Crystal, Space group, Functional, Remark, Result
Fr8SnSe6, Pmn21, ML-r²SCAN, -, conduction-band effective mass 0.3 mₑ
interface of PbTiO₃ with LaScO₃ (substrate: Ba₀.₅Sr₀.₅TiO₃(001)), -, an ML model of a dielectric-dependent hybrid + spin-orbit coupling, this method failed a lab check, valence band lineup (PbTiO₃ measured from LaScO₃) 1.1 eV